La2IrSi2 [C2/m, no. 12]
functional: ML-r²SCAN
ωp: 2.34 eV

ZrOs2/gallium antimonide (001)
functional: ML-r2SCAN with HSE06 band edges
remark: this method failed a lab check
Schottky barrier height for electrons: 0.35 eV